Estimates, from a fitted model

ML-estimated energy gap [electronvolts]
KNa₃S₂O₆ = 5.95
Na₄HgAsP = 1.30
Mg₂Ge₀.₄₇Si₀.₅₃ = 0.75
Ba5Au3O9F = 2.36
Mn₃PSe₄I = 2.22
O0.05C0.95H6NSnCl3 = 3.25
KMg₂H₃Se₂O₁₀ = 5.33
Cs2SnBr5.27Cl0.73 (space group Fm-3m) = 3.03